Compound & Space group & Theory & Static permittivity \\
\hline
GdGa$_3$(NO$_3$)$_4$ & R32, rhombohedral & ML-r²SCAN, with HSE06's ε∞ & 11 \\
Li$_2$CoSi$_2$O$_6$ & Fdd2, orthorhombic & ML-r²SCAN+U and HSE06 & 6.2 \\
Fe2OF3 & Amm2 & ML-r²SCAN+U and HSE06 & 11 \\
BaNiMo$_2$O$_8$ & R-3, rhombohedral & ML-r²SCAN+U, with HSE06's ε∞ & 10 \\
Li$_4$In$_2$Ti$_5$Nb$_4$O$_{25}$ & Cmc2$_1$, orthorhombic & ML-r2SCAN & 38 \\
Nd2SrHfO6 & P21/c & ML-r2SCAN & 26 \\
Ba$_3$U$_2$P$_2$O$_5$ & I4/mmm, tetragonal & ML-r2SCAN & 29 \\
Mg$_2$ZnTeSe$_2$ & Pc, monoclinic & ML-r²SCAN and r²SCAN+rVV10 & 8 \\
LiAlSiO4 & Pnma & ML-r²SCAN and HSE06 & 8 \\
Ba$_3$Nb$_2$O$_8$ & R-3m, rhombohedral & ML-r2SCAN & 20 \\
K$_2$ZnV$_2$O$_7$ & P-42$_1$m, tetragonal & ML-r²SCANh & 7 \\
ordered Ba$_{0.5}$Sr$_{1.5}$InO$_3$Cl & P2$_1$, monoclinic & ML-r2SCAN & 16 \\
Al$_5$P$_3$Se$_3$ & Pmm2, orthorhombic & ML-r²SCANh & 9 \\
C$_{14}$H$_{10}$N$_2$O$_2$ & P-1, triclinic & ML-r2SCAN & 4.2 \\
BaAu$_6$O$_4$ & Fm-3m, cubic & ML-r²SCAN and HSE06 & 9 \\
Fe$_4$O$_3$F$_5$ & Cmcm, orthorhombic & ML-r²SCAN+U and HSE06 & 14 \\
Ge$_{23}$O$_{44}$(CO$_4$) & C2, monoclinic & ML-r2SCAN & 5.8 \\
SrZnNiF$_6$ & P-31c, trigonal & ML-r²SCAN+U and HSE06 & 6.5 \\
Sr$_6$Mg$_{12}$Bi$_{10}$O$_{33}$ & Pbcm, orthorhombic & ML-r2SCAN & 17 \\
Zr$_2$TiO$_6$ & P4$_2$/mnm, tetragonal & ML-HSE06 & 72 \\
MgHg3S4 & P-43m & ML-r²SCAN and r²SCAN+rVV10 & 16 \\
NaGaSb$_2$ & P4$_2$/mnm, tetragonal & ML-r²SCAN and r²SCAN+rVV10 & 20 \\
Ca$_2$ScO$_3$F & I4mm, tetragonal & ML-r2SCAN & 22 \\
Rb$_4$PbCl$_6$ & R-3m, rhombohedral & ML-r²SCAN and r²SCAN+rVV10 & 7 \\